Estimated by a model fitted to DFT

Calculations on interstitial Cr atoms with charge +2 in SiGe (F-43m) (ordered zinc-blende) with ML-predicted r2SCAN yield a migration barrier of 0.76 eV. With surrogate HSE06, we obtain for a complex of a Ga_La substitution and substitutional Y on the La sublattice in hexagonal La2O3 (P-3m1) an energy gain upon Ga_La(+1) + Y_La(0) → Ga_La–Y_La(+1) of 0.16 eV. With surrogate HSE06, we obtain for the nearest-neighbour configuration of F occupying one O site and Be substituting for Al in α-Al2O3 (remark: shallow levels aren't counted) a thermodynamic +2/+1 level above the valence band of 0.39 eV. With estimated HSE06, we obtain for a potassium atom occupying a gallium site paired with interstitial lithium in crystalline InGaZnO4, with Ga and Zn ordered in rows (remark: shallow levels aren't counted) a position of the 0/-1 level above the VBM of 0.9 eV. Calculations on Te substituting for Si next to an extra, interstitial Na atom in diamond cubic Si with ML-HSE06 yield a binding energy (positive if they attract) (Te_Si(0) + Na_i(+1) → Te_Si–Na_i(+1)) of 0.41 eV. Calculations on C on Ge's site next to interstitial K in diamond-cubic Ge with ML-predicted HSE06 yield a binding energy with pair and constituents neutral of -0.05 eV. Calculations on Ga at a Si site next to In at a Si site in zircon (ZrSiO4) with ML-estimated HSE06 (remark: shallow levels aren't counted) yield a 0/-1 thermodynamic level (from VBM) of 0.92 eV. Calculations on Ar in interstitial configuration with charge 0 in Y2O3 (Ia-3) (bixbyite) with ML-predicted HSE06 yield a diffusion barrier of 1.33 eV. With surrogate HSE06, we obtain for Cl on O's site next to interstitial vanadium (V, which isn't a vacancy) in MgO (Fm-3m) (remark: shallow levels aren't counted) a (0/-) CTL below the CBM of 0.01 eV. With ML-HSE06, we obtain for the Cu_Zr–V_Zr complex carrying total charge -6 in ZrO2 (monoclinic) an energy barrier for diffusion (excluding formation) of 2.33 eV. With ML-HSE06, we obtain for the Pd_C-V_C pair in diamond (C) a binding energy (positive if they attract) (Pd_C(-2) + v_C(-1) → Pd_C–v_C(-3)) of 7.39 eV. Calculations on Zr atom at an interstitial site with charge +2 in LaAlO3 (rhombohedral) with ML-estimated r2SCAN yield a rate-limiting migration barrier of 1.68 eV. Calculations on C-site Mn with an adjacent C vacancy in the -1 charge state in 4H-SiC with ML-r2SCAN yield a migration barrier of 4.4 eV. Calculations on a beryllium atom occupying a molybdenum site paired with selenium in place of one sulfur atom in 2H-MoS2 with surrogate HSE06 yield a binding energy (positive if they attract) (Fermi level at the valence band's top) of 0.29 eV. Calculations on carbon replacing an indium atom beside a B_In substitution in bixbyite In2O3 (Ia-3) with ML-HSE06 yield a binding energy with pair and constituents neutral of 0.72 eV. With surrogate r2SCAN, we obtain for migration of interstitial Nb in AlAs (F-43m) (zinc-blende, charge +2) a rate-limiting migration barrier of 1.97 eV. With surrogate HSE06, we obtain for the Al-on-Ge substitution next to the B-on-Ge substitution in rutile GeO2 (remark: shallow levels aren't counted) a transition level below conduction band (0/-1) of 2.8 eV. With ML-HSE06, we obtain for Ti_B + V_B complex with charge -4 in BAs (zinc-blende) a hopping barrier for long-range diffusion of 3.77 eV. Calculations on interstitially diffusing C [-2] in ZnO (P63mc) (wurtzite) with estimated HSE06 yield a migration energy of 1.63 eV. Calculations on a single Mo atom replacing Si directly beside a single Co interstitial in orthorhombic Si2N2O with estimated HSE06 yield an equilibrium binding energy at mid-gap of 0.54 eV. Calculations on the Sr-on-Si substitution as a nearest neighbour of Sn on the Hf sublattice in zircon-type HfSiO4 with surrogate HSE06 yield a binding energy (positive if they attract) (Fermi level at the conduction band's bottom) of -2.54 eV. Calculations on F on O's site next to interstitial Na in alpha-quartz SiO2 (P3221) with estimated HSE06 yield a binding energy with pair and constituents neutral of 4.2 eV. With ML-estimated HSE06, we obtain for a vacant W site with one Al atom in place of a host W atom as its nearest neighbour in bulk 2H-WSe2 (remark: shallow levels aren't counted) a transition level above valence band (-1/-2) of 0.66 eV. With ML-predicted HSE06, we obtain for the 1NN complex of As occupying one Ga site with the Cd_Ga substitutional defect in zinc-blende GaAs (remark: shallow levels aren't counted) a ε(+1/0) above the valence band maximum of 0.77 eV.